Predictions of a model fitted to DFT.

Ru2MnMg (space group P4/mmm, #123), (103)-oriented surface by ML-r²SCAN → WF 4.2 eV
Zr3PbN2 (space group P63/mmc, #194), (10-12)-oriented surface by ML-r²SCAN → specific surface energy 1.4 J m⁻²
MgPtY (space group P-62m, #189), (30-32)-oriented surface by an ML model of the study of adsorption in HSE06 (starting from r2SCAN's structures) → OH adsorption energy (HSE06) -2.2 eV
Ta2Mn4V6Pb2O23 (space group R-3m) by ML-HSE06 → predicted energy band gap 2.4 eV
NbNiP (space group F-43m, #216) by ML-HSE06 → predicted energy band gap 0.0 eV
CdLuBaPTe2 (space group Cmcm, #63) by ML-r²SCAN → r2SCAN high-frequency relative permittivity 8
amorphous Ge85Bi15 oxide by ML-r2SCAN+rVV10 (remark: a learned potential made the glass) → modulus of elasticity in tension 43 GPa
Hg2CuBS4 (space group P21, #4) by ML-HSEsol (remark: without LO-TO splitting) → highest-frequency Γ mode without LO–TO splitting 704 cm⁻¹